Provenance: each value below was estimated by a machine-learned model emulating the named method, and none was calculated or measured. Some random noise has been added.

For reference, the estimated HSE06 total binding energy (fully separated minus clustered, neutral charge states throughout) for the vacancy-centred Si2Be2V cluster in germanium is 0.71 eV.
Based on estimated r2SCAN+rVV10, the relaxed interfacial work of separation for Cu(111)/Ta-ended TaN(0001) (tungsten carbide structure) with H at a coverage of 0.44 ML between film and substrate (remark: this method has passed no lab check, and failed one on pairs that react) is estimated at 2.9 J/m2.
In estimated r2SCAN, the dopant segregation energy (best interface site relative to the semiconductor interior, negative if the interface is preferred) associated with the NbCrN/Si(001) heterointerface hosting the C_Si substitutional defect (remark: an idealized interface) is -0.3 eV.
If you need the segregation energy (best interface site versus semiconductor bulk, negative values favour pile-up) for W5Si3 on Si(111) with an interstitial N atom at the interface (remark: an idealized interface), estimated r2SCAN gives about -1.2 eV.
Estimated HSE06 puts the association energy (energy released on pairing, with all species neutral) for Sb at a site normally held by O with S at an interstitial site as its nearest neighbour in α-Al2O3 at about 1.7 eV.
The predicted work of separation (relaxed separated slabs minus the joined interface, per unit area, with the impurity on its preferred side) for Ag(001) on PdCoO2(01-12) (delafossite structure) with 8.1e14 atoms/cm² of Ti between them (remark: this method has passed no lab check, and failed one on pairs that react), using estimated r2SCAN+rVV10, is about 0.66 J/m2.
With estimated r2SCAN, the bulk-to-interface segregation energy for Zn occupying one Ge site at the interface of Ge(001) with an overlayer of amorphous Tm0.9Zn0.1O1.45 (remark: an idealized interface; a learned potential made the glass) is 0.16 eV.
In estimated r2SCAN+rVV10, the relaxed separation energy per unit area associated with a film of Co(0001) on SrO-ended SrTiO3(001) (cubic perovskite structure) with 0.20 ML of Zr at the interface (remark: this method failed a lab check: a work of adhesion's change between two substrates) is 1.3 J/m2.
System: the Ga_Ge substitutional defect in the interfacial region of PtGe2/Ge(111) (remark: an idealized interface); functional: estimated r2SCAN; dopant segregation energy: -0.43 eV.
Within estimated r2SCAN, the relaxed separation work (lower of the values for leaving the impurity on the film or on the substrate) for the Zn(0001)/LiGaO2(100) (β-NaFeO2 structure) stack with an amount of Mn equivalent to 0.87 ML between the layers (remark: not checked against measurements) comes to 2.7 J/m2.
If estimated r2SCAN is used for an extra H atom between lattice sites at the interface of Si(001) with an overlayer of Ir (remark: an idealized interface), the resulting segregation energy (negative when the best interface site is more stable than a site inside the semiconductor) is -1.57 eV.
Evaluating the work of separation (relaxed separated slabs minus the joined interface, per unit area, with the impurity on its preferred side) for Cu(111)/corundum-type Al2O3(11-20) with an amount of B equivalent to 1/4 ML between film and substrate (remark: not checked against measurements) with estimated r2SCAN gives 1.0 J/m2.
The relaxed work of separation obtained with estimated r2SCAN for Ag(111) deposited over 1.3e15 Cl atoms per square centimetre on TaN-ended ε-Fe2N-type Ta2N(-12-11) (remark: not checked against measurements) is about 0.3 J/m².
The table lists the estimated HSE06 capture energy (drop in energy on adding one neutral interstitial to the neutral cluster) for silicon containing the Au_i defect attached to the Te4V cluster as 1.0 eV.
Estimated r2SCAN+rVV10 predicts the interfacial work of separation for the TiN(001)/C49-type TiSi2(001) junction incorporating an amount of O equivalent to 0.60 ML (remark: this method has passed no lab check, and failed one on pairs that react) to be about 1.7 J/m².
Estimated pair binding energy (energy of the isolated neutral defects minus that of the neutral pair) for a defect pair in silicon with the Cu_Si substitutional defect next to one As atom in place of a host Si atom (estimated HSE06): 1.7 eV.
For a system consisting of Te on a host lattice site at the junction of Pt and Ge(111) (remark: an idealized interface), the estimated r2SCAN interface segregation energy (referenced to the dopant inside the semiconductor, negative if the best interface site attracts it) is -1.9 eV.
In this work, the interface segregation energy (referenced to the dopant inside the semiconductor, negative if the best interface site attracts it) for an extra Cu atom between lattice sites at the Si(110) face beneath a layer of La2Ni3 (remark: an idealized interface) at the estimated r2SCAN level is -1.2 eV.
